Estimates for ideal, clean interfaces

B6As(10-11) [R-3m]/NaI(100) [Fm-3m] interface by ML-predicted r2SCAN+rVV10 => work of separation 0.41 J/m^2
Pd(100) [Fm-3m]/Ta4N5(001) [I4/m] interface by ML-predicted r2SCAN+rVV10 => work of separation 3 J/m^2
NiO(100) [Fm-3m]/MgGeP2(001) [I-42d] interface by ML-predicted r2SCAN+rVV10 => work of separation 0.73 J/m^2
NbN(100) [Fm-3m]/LaMg(110) [Pm-3m] interface by ML-predicted r2SCAN+rVV10 => work of separation 2.05 J/m^2
NiTe2(0001) [P-3m1]/KErS2(0001) [R-3m] interface by ML-predicted r2SCAN+rVV10 (remark: this method failed a lab check: work of separation) => work of separation 0.33 J/m^2
Pnma HfSi(210) on Pnma GeS(001) by ML-predicted r2SCAN+rVV10 (remark: this method failed a lab check: work of separation) => work of separation 0.94 J/m^2
Pd3S(001) [Cmcm]/Cd(0001) [P6_3/mmc] interface by ML-predicted r2SCAN+rVV10 => work of separation 2.38 J/m^2
Nb5Si3(110) [I4/mcm]/GeO2(10-11) [P3_121] interface by ML-predicted r2SCAN+rVV10 (remark: this method failed a lab check: work of separation) => work of separation 3.45 J/m^2
SrBiO3(010) [P2_1/c]/Y2O3(110) [Ia-3] interface by ML-predicted r2SCAN+rVV10 => work of separation 1.22 J/m^2
Cu3Ge(001) [Pmmn]/Bi2SiO5(110) [Cmc2_1] interface by ML-predicted r2SCAN+rVV10 (remark: this method failed a lab check: work of separation) => work of separation 0.88 J/m^2
Pb3O4(110) [Pbam]/CaSO4(001) [Cmcm] interface by ML-predicted r2SCAN+rVV10 => work of separation 0.29 J/m^2
Mg(10-11) [P6_3/mmc]/Ti3AlN(110) [Pm-3m] interface by ML-predicted r2SCAN+rVV10 => work of separation 2.43 J/m^2
PtCoO2(0001) [R-3m]/Bi2Te3(0001) [R-3m] interface by ML-predicted r2SCAN+rVV10 (remark: this method failed a lab check: work of separation) => work of separation 2.54 J/m^2
V3B2(100) [P4/mbm]/Ti3InN(100) [Pm-3m] interface by ML-predicted r2SCAN+rVV10 => work of separation 4.89 J/m^2
Sb(0001) on MoSi2(101) (molybdenum disilicide structure) by ML-predicted r2SCAN+rVV10 (remark: this method has passed no lab check, and failed one on pairs that react) => work of separation 1.2 J/m^2
TiB2(10-12) [P6/mmm]/ThOS(001) [P4/nmm] interface by ML-predicted r2SCAN+rVV10 (remark: this method failed a lab check: work of separation) => work of separation 1.65 J/m^2
RhSi(110) [P2_13]/LiZnN(110) [F-43m] interface by ML-predicted r2SCAN+rVV10 (remark: this method failed a lab check: work of separation) => work of separation 2.65 J/m^2
Ti2AlC(0001) [P6_3/mmc]/Cu2SnTe3(101) [Imm2] interface by ML-predicted r2SCAN+rVV10 => work of separation 2.9 J/m^2
R-3m BaTiF6(10-10) on Fm-3m SrTe(100) by ML-predicted r2SCAN+rVV10 => work of separation 0.34 J/m^2
LaNi2(100) [Fd-3m]/TiGa3(112) [I4/mmm] interface by ML-predicted r2SCAN+rVV10 => work of separation 2.99 J/m^2
HfW2(111) [Fd-3m]/ThN(111) [Fm-3m] interface by ML-predicted r2SCAN+rVV10 => work of separation 3.76 J/m^2
Pd(111)/V2C(111) by ML-predicted r2SCAN+rVV10 (remark: this method has passed no lab check, and failed one on pairs that react) => work of separation 4.1 J/m^2
Na(111) [Im-3m]/Au2O3(010) [Fdd2] interface by ML-predicted r2SCAN+rVV10 (remark: this method failed a lab check: work of separation) => work of separation 3.77 J/m^2
WS2(0001) [P6_3/mmc]/AgCoO2(0001) [P6_3/mmc] interface by ML-predicted r2SCAN+rVV10 => work of separation 0.95 J/m^2